Task: estimate the ML model of the study of adsorption in HSE06 (starting from r2SCAN's structures) result for the (211) surface of La2TiSi (#62).
Answer: HSE06 ΔE_ads(H) -1.16 eV